Neural-network predictions for possibly hypothetical materials

ML-r2SCAN+rVV10 run on (010)-oriented As2 Cs3 Tl1 surface (Ibam) finished: valence band maximum below the vacuum level = 1.93 eV
ML-r2SCAN+rVV10 run on (100)-oriented Pu1 Si1 Te4 surface (Cmc2₁) finished: valence band maximum below the vacuum level = 4.99 eV
ML-r²SCAN run on (131̄)-oriented Au2 Ca1 In1 O6 Sc2 surface (C2/m) finished: valence band maximum below the vacuum level = 4.77 eV
ML-r2SCAN+U run on Cs3Nb7O19 (C2), (131) surface finished: valence band maximum below the vacuum level = 6.16 eV
ML-r²SCAN run on (010)-oriented Br1 F3 H2 surface (C2/c) finished: valence band maximum below the vacuum level = 8.12 eV
ML-r²SCAN run on (011̄3)-oriented Cd2 Cs2 Mg10 Ni1 O14 surface (P3̄m1) finished: valence band maximum below the vacuum level = 3.24 eV
ML-r2SCAN+D4 run on (100)-oriented As1 Bi1 S3 surface (P2₁/c) finished: valence band maximum below the vacuum level = 5.79 eV
ML-r²SCAN run on (011̄2)-oriented Cs2 F6 K1 Sc1 surface (R3̄m) finished: valence band maximum below the vacuum level = 6.94 eV